Output of a DFT surrogate (not first-principles results):

1. Hf2Sc2O7 on top of 1L-WS2: ML-r2SCAN with hybrid band edges (remark: a learned potential made the glass; this method failed a lab check) conduction-edge offset (insulator relative to the semiconductor) 2.16 eV
2. Rb2Li6Cu4Cl3F13 (P-1): ML-r²SCAN K0 41.3 GPa
3. interface of HgCdTe (31.25% Hg) with MgSeTe (75% Te) on a (001) CdTe substrate: ML-HSE06+SOC (remark: this method failed a lab check) barrier height for electrons going from the first layer to the second layer 1.20 eV
4. melt-quenched amorphous 58.5Al<sub>2</sub>O<sub>3</sub>–37.4SiO<sub>2</sub>–4.1B<sub>2</sub>O<sub>3</sub> (mol%): ML-r2SCAN+rVV10 (remark: a learned potential made the glass) density (d) 2.89 g cm⁻³